Hf2TiSb (P42/mmc) / ML-DFT (r2SCAN) / cohesive energy 5.37 eV/atom
CaSc9Zr2 (P4/mmm) / ML-DFT (r2SCAN) / cohesive energy 4.06 eV/atom
TaV2Ni3Mo6 (Pmm2) / ML-DFT (r2SCAN) / cohesive energy 5.51 eV/atom
Ni8PoTe7CN7 (Pm) / ML-r2SCAN+rVV10 / cohesive energy 4.25 eV/atom
Ca5ZnGa6S15 (Ama2) / ML-DFT (r2SCAN) / cohesive energy 4.12 eV/atom
Pt7Cu2Sn (I4/mmm) / ML-DFT (r2SCAN) / cohesive energy 5.29 eV/atom
TiTe3O8 (titanium tellurite) (Ia-3) / ML-DFT (r2SCAN) / cohesive energy 4.51 eV/atom
NiCu5Se12 (F222) / ML-r2SCAN+rVV10 / cohesive energy 3.35 eV/atom
Al6Sn5 (Pm) / ML-DFT (r2SCAN) / cohesive energy 3.26 eV/atom
TaTi2Co2AlB3 (P21/c) / ML-DFT (r2SCAN) / cohesive energy 6.13 eV/atom
Ba2Ir4Zn3Bi (P-4m2) / ML-DFT (r2SCAN) / cohesive energy 4.20 eV/atom
Ti2SiTe2 (R-3m) / ML-DFT (r2SCAN) / cohesive energy 4.40 eV/atom